Predictions of a model fitted to DFT for known or invented materials:

Ba2Y5Zn4Ge9Te3 in Cm; ML-r²SCAN; G-modulus: 35.7 GPa
cubic TiW(100) [bcc (100)]/orthorhombic CuSbS2(001); ML-r2SCAN+rVV10 with HSE06 band edges (remark: this method failed a lab check); n-type Schottky barrier height: 0.74 eV
litharge-structured SnO(001) with a Ta(110) overlayer; ML-r2SCAN+rVV10 with HSE06 band edges; n-type Schottky barrier height: -0.13 eV
Ac2Ge2O7 in C2/m, monoclinic, (010)-oriented surface, from the bulk band edges; ML-r²SCAN; ionization energy: 5.21 eV